Crystal, Symmetry, Functional, Longitudinal sound speed [km/s]
monoclinic BiO3Pd, C2/c, ML-r2SCAN+U, 4.4
triclinic C16H18Cu4I4N6, P1, ML-r2SCAN+rVV10, 2.9
orthorhombic Ag3GaMo3O14Rh, Immm, ML-r2SCAN, 4.7
orthorhombic CsNi5SiZn2, Pmmm, ML-r2SCAN, 3.9
Bi4Ru2Se11, Fmm2, ML-r2SCAN, 3.3
tetragonal Mg5Pd4Y, P4/mmm, ML-r2SCAN, 4.4
hexagonal Ge4LaNi6, P-6m2, ML-r2SCAN, 5.2
monoclinic AgIr2Te4, P2/m, ML-r2SCAN+rVV10, 3.4
tetragonal AsMg2O8P3, I-4m2, ML-r2SCAN+U, 6.1
monoclinic BHf2N4Ti3, C2/m, ML-r2SCAN, 7.5
hexagonal B18Cr3FeSc6Si, P6/mmm, ML-r2SCAN, 10.1
Ta3Fe18NiGe21, P6/mmm, ML-r2SCAN, 5.4